Crystal & Symmetry & System & Theory & Remark & Result \\
\hline
monoclinic CaSr6Ba2 & C2/m & - & ML-r²SCAN & - & free-carrier plasma frequency 1.77 eV \\
amorphous Sb8Ge14Ag78 & - & - & ML-r2SCAN+rVV10 & a learned potential made the glass & Young's modulus E 52.6 GPa \\
orthorhombic AgTbSrO3 & Cmcm & vacancy-mediated Ag self-diffusion, ion charge: 1, path: the easiest & ML-HSE06 on a learned potential's paths & - & activation energy for migration 0.85 eV \\
In0.75Al0.0625Ga0.1875P/In0.9375Ga0.0625As on InAs0.5P0.5(001) & - & - & ML-HSE06 + spin-orbit coupling & this method failed a lab check & valence band step from In0.9375Ga0.0625As to In0.75Al0.0625Ga0.1875P -0.33 eV \\